Estimates for ideal, clean interfaces

- trigonal HfSe2 (0001) deposited on rhombohedral NaInS2 (10-11): ML-r²SCAN+rVV10 work per unit area to separate the interface into two free surfaces 0.2 J/m2
- tetragonal TaAs (001) deposited on tetragonal HfO2 (001): ML-r²SCAN+rVV10 (remark: this method failed a lab check: work of separation) work per unit area to separate the interface into two free surfaces 1.3 J/m2
- Fm-3m Au(110) on P63mc ZnS(10-10): ML-r²SCAN+rVV10 (remark: this method failed a lab check: work of separation) work per unit area to separate the interface into two free surfaces 1 J/m2
- P63/mmc TaS2(0001) on P63/mmc BaNiO3(10-10): ML-r²SCAN+rVV10 (remark: this method failed a lab check: work of separation) work per unit area to separate the interface into two free surfaces 0.5 J/m2
- enargite Cu3AsS4 (010) deposited on zircon-type GdVO4 (100): ML-r²SCAN+rVV10 work per unit area to separate the interface into two free surfaces 0.7 J/m2
- hexagonal Cr2AlC (10-10) deposited on tetragonal WSi2 (101): ML-r²SCAN+rVV10 work per unit area to separate the interface into two free surfaces 2.2 J/m2
- orthorhombic YGe3 (010) deposited on rock-salt KI (100): ML-r²SCAN+rVV10 (remark: this method failed a lab check: work of separation) work per unit area to separate the interface into two free surfaces 0.4 J/m2
- Pt (001) coating on Hf-terminated aluminium diboride-type HfB2 (0001): ML-r²SCAN+rVV10 (remark: this method has passed no lab check, and failed one on pairs that react) reversible work per unit area to separate the interface into two free surfaces 7 J/m2
- Li(110) on Sr-ended SrZrO3(010) (orthorhombic perovskite structure): ML-r²SCAN+rVV10 (remark: this method failed a lab check: a work of adhesion's change between two substrates) reversible work per unit area to separate the interface into two free surfaces 0.9 J/m2
- P42/mnm Bi2MgO6(100) on Fm-3m Rb2O(100): ML-r²SCAN+rVV10 work per unit area to separate the interface into two free surfaces 1.2 J/m2
- Pm-3m HfRu(100) on I41md NbP(001): ML-r²SCAN+rVV10 work per unit area to separate the interface into two free surfaces 5.9 J/m2
- tetragonal Zr3Te (100) deposited on hexagonal NbN (10-10): ML-r²SCAN+rVV10 work per unit area to separate the interface into two free surfaces 2.8 J/m2
- Pm-3m Fe4N(100) on Fd-3m SrPd2(110): ML-r²SCAN+rVV10 work per unit area to separate the interface into two free surfaces 3.1 J/m2
- cubic Ir (110) deposited on cubic YB6 (110): ML-r²SCAN+rVV10 work per unit area to separate the interface into two free surfaces 4.3 J/m2
- hexagonal MoC (10-10) deposited on rhombohedral Sr2NBr (10-14): ML-r²SCAN+rVV10 (remark: this method failed a lab check: work of separation) work per unit area to separate the interface into two free surfaces 1.3 J/m2
- cubic YSb (100) deposited on tetragonal Cs2HgO2 (001): ML-r²SCAN+rVV10 (remark: this method failed a lab check: work of separation) work per unit area to separate the interface into two free surfaces 0.3 J/m2
- A15 Nb3Au (111) deposited on rhombohedral Y2C (0001): ML-r²SCAN+rVV10 work per unit area to separate the interface into two free surfaces 2.7 J/m2
- cubic TiC (100) deposited on cubic ThN (100): ML-r²SCAN+rVV10 work per unit area to separate the interface into two free surfaces 2 J/m2
- trigonal TiTe2 (0001) deposited on tetragonal CuMnAs (001): ML-r²SCAN+rVV10 work per unit area to separate the interface into two free surfaces 1.3 J/m2
- hexagonal YCu5 (11-21) deposited on hexagonal CdSe (10-10): ML-r²SCAN+rVV10 (remark: this method failed a lab check: work of separation) work per unit area to separate the interface into two free surfaces 1.4 J/m2
- fcc Cu (110) deposited on C49 ZrSi2 (010): ML-r²SCAN+rVV10 work per unit area to separate the interface into two free surfaces 3.8 J/m2
- fcc Al (111) deposited on cubic GaP (111)A: ML-r²SCAN+rVV10 (remark: this method failed a lab check: work of separation) work per unit area to separate the interface into two free surfaces 1.5 J/m2
- orthorhombic Nb3B4 (001) deposited on hexagonal CdSe (11-20): ML-r²SCAN+rVV10 (remark: this method failed a lab check: work of separation) work per unit area to separate the interface into two free surfaces 2 J/m2
- trigonal Co2AlSi2 (0001) deposited on monoclinic Y2Si2O7 (110): ML-r²SCAN+rVV10 (remark: this method failed a lab check: work of separation) work per unit area to separate the interface into two free surfaces 1.1 J/m2